| crystal | symmetry | system | method | remark | result |
|---|---|---|---|---|---|
| Cr<sub>4</sub>SiS<sub>8</sub> | F-43m | Si interstitial (Si<sub>i</sub>), growth conditions most conducive to defect formation | ML-r²SCAN+rVV10 with HSE06 band edges | further charges may be stable | formation energy with the Fermi level at midgap 2.53 eV |
| MgGe<sub>7</sub>Te<sub>8</sub> | R3m | Te vacancy (V<sub>Te</sub>), growth conditions most conducive to defect formation | ML-r²SCAN+rVV10 with HSE06 band edges | further charges may be stable | formation energy with the Fermi level at midgap 1.89 eV |
| BaCaY<sub>2</sub>S<sub>5</sub> | P2<sub>1</sub>/m | Ba vacancy (V<sub>Ba</sub>), growth conditions most conducive to defect formation | ML-r²SCAN+rVV10 with HSE06 band edges | further charges may be stable | formation energy with the Fermi level at midgap 1.20 eV |
| ordered Mg<sub>0.5</sub>Cd<sub>0.5</sub>In<sub>2</sub>S<sub>4</sub> | R3m | vanadium incorporated on the In sublattice, growth conditions most conducive to defect formation | ML-r²SCAN with HSE06 band edges | further charges may be stable | formation energy with the Fermi level at midgap 0.33 eV |
| Nd2O3 | Ia-3 | Mg on Nd's site | an ML model of the study of a defect (r²SCAN, against HSE06's band edges) | further charges may be stable | mid-gap defect formation energy in the most favourable chemical-potential limit 1.33 eV |
| InSiTe3 | C2/m | interstitial H, in the growth that favours it most | ML-r²SCAN+rVV10 with HSE06 band edges | further charges may be stable | formation energy with the Fermi level at midgap 1.36 eV |
| Y2O3 | P-1 | Al on Y's site, in the growth that favours it most | ML-r²SCAN with HSE06 band edges | further charges may be stable | formation energy with the Fermi level at midgap 1.72 eV |
| BiInS<sub>3</sub> | P2<sub>1</sub>/m | Pb incorporated on the Bi sublattice (Pb<sub>Bi</sub>), growth conditions most conducive to defect formation | ML-r²SCAN+rVV10 with HSE06 band edges | further charges may be stable | formation energy with the Fermi level at midgap 0.32 eV |
| ZnN<sub>2</sub> | Pna2<sub>1</sub> | Zn vacancy (V<sub>Zn</sub>), growth conditions most conducive to defect formation | ML-r²SCAN with HSE06 band edges | further charges may be stable | formation energy with the Fermi level at midgap 2.74 eV |
| Zn<sub>2</sub>Al<sub>2</sub>O<sub>5</sub> | R3m | antisite Zn on the Al sublattice (Zn<sub>Al</sub>), growth conditions most conducive to defect formation | ML-r²SCAN with HSE06 band edges | further charges may be stable | formation energy with the Fermi level at midgap -0.16 eV |
| Ca<sub>2</sub>HfO<sub>4</sub> | Pbam | Pm incorporated on the Ca sublattice (Pm<sub>Ca</sub>), growth conditions most conducive to defect formation | ML-r²SCAN with HSE06 band edges | further charges may be stable | formation energy with the Fermi level at midgap -1.48 eV |
| C11H9N5O6 | P-1 | interstitial C, in the growth that favours it most | ML-r²SCAN with HSE06 band edges | further charges may be stable | formation energy with the Fermi level at midgap 2.55 eV |
| Zn<sub>3</sub>BeO<sub>4</sub> | P-43m | Zn interstitial (Zn<sub>i</sub>), growth conditions most conducive to defect formation | ML-r²SCAN+rVV10 with HSE06 band edges | further charges may be stable | formation energy with the Fermi level at midgap 1.89 eV |
| Os<sub>2</sub>Si<sub>3</sub> | Pbcn | Ni incorporated on the Si sublattice (Ni<sub>Si</sub>), growth conditions most conducive to defect formation | ML-r²SCAN with HSE06 band edges | further charges may be stable | formation energy with the Fermi level at midgap 2.14 eV |
| CdAsP | I2<sub>1</sub>2<sub>1</sub>2<sub>1</sub> | As vacancy (V<sub>As</sub>), growth conditions most conducive to defect formation | ML-r²SCAN with HSE06 band edges | further charges may be stable | formation energy with the Fermi level at midgap 1.40 eV |
| α-Li<sub>5</sub>AlO<sub>4</sub> | - | Li interstitial (Li<sub>i</sub>), growth conditions most conducive to defect formation | ML-r²SCAN with HSE06 band edges | further charges may be stable | formation energy with the Fermi level at midgap -0.59 eV |
| Cu<sub>6</sub>NbVTe<sub>8</sub> | P-42m | Ti incorporated on the Nb sublattice (Ti<sub>Nb</sub>), growth conditions most conducive to defect formation | ML-r²SCAN+rVV10 with HSE06 band edges | further charges may be stable | formation energy with the Fermi level at midgap -0.21 eV |
| MgSr4Se5 | I-4 | Se on Sr's site, in the growth that favours it most | ML-r²SCAN+rVV10 with HSE06 band edges | further charges may be stable | formation energy with the Fermi level at midgap 1.56 eV |
| HoTaO4 | C2/c | Zr on Ta's site, in the growth that favours it most | ML-r²SCAN with HSE06 band edges | further charges may be stable | formation energy with the Fermi level at midgap -0.26 eV |
| SbPS<sub>4</sub> | P-1 | Hf incorporated on the Sb sublattice (Hf<sub>Sb</sub>), growth conditions most conducive to defect formation | ML-r²SCAN+rVV10 with HSE06 band edges | further charges may be stable | formation energy with the Fermi level at midgap 0.94 eV |
| CsGaSe<sub>2</sub> | I-4m2 | Rh incorporated on the Ga sublattice (Rh<sub>Ga</sub>), growth conditions most conducive to defect formation | ML-r²SCAN+rVV10 with HSE06 band edges | further charges may be stable | formation energy with the Fermi level at midgap 1.09 eV |
| K<sub>2</sub>CaP<sub>2</sub>O<sub>6</sub> | R-3m | O interstitial (O<sub>i</sub>), growth conditions most conducive to defect formation | ML-r²SCAN with HSE06 band edges | further charges may be stable | formation energy with the Fermi level at midgap 2.28 eV |
| Pd3P2S8 | P-3m1 | V on Pd's site, in the growth that favours it most | ML-r²SCAN+rVV10 with HSE06 band edges | further charges may be stable | formation energy with the Fermi level at midgap 1.43 eV |
| NASICON-type RbSn<sub>2</sub>(PO<sub>4</sub>)<sub>3</sub> | - | Cl incorporated on the O sublattice (Cl<sub>O</sub>), growth conditions most conducive to defect formation | ML-r²SCAN with HSE06 band edges | further charges may be stable | formation energy with the Fermi level at midgap 1.20 eV |
| KMgAs | P4/nmm | Na incorporated on the Mg sublattice (Na<sub>Mg</sub>), growth conditions most conducive to defect formation | ML-r²SCAN with HSE06 band edges | further charges may be stable | formation energy with the Fermi level at midgap -0.01 eV |
| Cu2ZnGeS4 | No. 31 | zinc-on-germanium antisite defect (Zn(Ge)), in the growth that favours it most | ML-r²SCAN with HSE06 band edges | further charges may be stable | formation energy with the Fermi level at midgap 1.22 eV |
| In<sub>4</sub>SiC<sub>4</sub> | P6<sub>3</sub>mc | H at an interstitial site (H<sub>i</sub>), growth conditions most conducive to defect formation | ML-r²SCAN with HSE06 band edges | further charges may be stable | formation energy with the Fermi level at midgap 0.58 eV |
| ordered FeTe<sub>0.75</sub>Se<sub>0.25</sub> | P1 | Te vacancy (V<sub>Te</sub>), growth conditions most conducive to defect formation | ML-r²SCAN+rVV10 with HSE06 band edges | further charges may be stable | formation energy with the Fermi level at midgap 2.48 eV |
| Na3TaO4 | C2/c | Cl on O's site, in the growth that favours it most | ML-r²SCAN with HSE06 band edges | further charges may be stable | formation energy with the Fermi level at midgap 0.95 eV |
| Mg<sub>8</sub>Sc<sub>5</sub>N<sub>10</sub>I | Imma | H at an interstitial site (H<sub>i</sub>), growth conditions most conducive to defect formation | ML-r²SCAN with HSE06 band edges | further charges may be stable | formation energy with the Fermi level at midgap 0.27 eV |
| ReSi<sub>3</sub>P<sub>3</sub> | Pm | P vacancy (V<sub>P</sub>), growth conditions most conducive to defect formation | ML-r²SCAN with HSE06 band edges | further charges may be stable | formation energy with the Fermi level at midgap 2.67 eV |
| Mg2SnGeP4 | I-4 | S on P's site | an ML model of the study of a defect (r²SCAN, against HSE06's band edges) | further charges may be stable | mid-gap defect formation energy in the most favourable chemical-potential limit 1.50 eV |